AlBr2 (P1, #1) by ML-r2SCAN+rVV10 => bulk elastic modulus 11 GPa
Mo (Im-3m), dilute Mn solute by ML-r²SCAN => ΔH_sol (elemental solute reference) 0.2 eV
Y2SN (0001) surface (R-3m, #166) by ML-r²SCAN => surface energy 1.4 J/m2
Sc2Sn2O7 (100) surface (P21/m, #11), from the bulk band edges by ML-r2SCAN+U => E_vac − E_VBM 7.3 eV